In place of calculations or measurements, all entries below give a machine-learned model's estimate of what the named method would yield. Some random noise has been added.

Note that the estimated DFT-HSE06 binding energy Eb for neutral defects (energy released on pairing) for a defect pair of substitutional Ru and substitutional Ga (Ru_Si–Ga_Si) in diamond cubic Si is 0.50 eV.
For the binding energy of the complex for neutral defects (energy cost of separating the pair) of Ca on Si's site next to Pd on Ge's site in zinc-blende SiGe (F-43m, an ordered alloy), estimated DFT-HSE06 yields 1.69 eV.
The estimated DFT-HSE06 result for the Eb for neutral defects (> 0 is attractive) of a complex of interstitial Pd and a N atom occupying a Ge lattice site in zinc-blende Si₀.₅Ge₀.₅ (alloy in an ordered configuration) is 1.0 eV.
Within estimated DFT-HSE06, the capture energy (drop in energy on adding one neutral interstitial to the neutral cluster) for an extra hydrogen atom between lattice sites attached to the As3V cluster in diamond-cubic Ge (Fd-3m) comes to 1.81 eV.
The estimated DFT-HSE06 prediction for the binding energy (positive if they attract) (between neutral defects) of the Mg_Si–Hf_Si complex in Si-I is about 1.53 eV.
